ML-DFT-r2SCAN gives ScReO5 (Pnma) a formation energy from the elements of -2.45 eV per atom.